Surrogate-model predictions for known or invented materials:

## BiTa2Ti (No. 129)
ML-r²SCAN results
imaginary part of the interband dielectric function at 0.5 eV: 57

## MnZn3Ni4F16 (P-4m2)
ML-r2SCAN+U results
μ_0M_s: 0.120 T